Crystal & Method & Remark & Result \\
\hline
VSi2 on InAs(001) & ML-r²SCAN with HSE06 band edges & this method failed a lab check & Schottky barrier Φ_n -0.40 eV \\
amorphous Si0.94Ba0.06O1.181N0.506 & ML-r²SCAN with HSE06's shift & a learned potential made the glass; this method failed a lab check & estimated Tauc gap 5.37 eV \\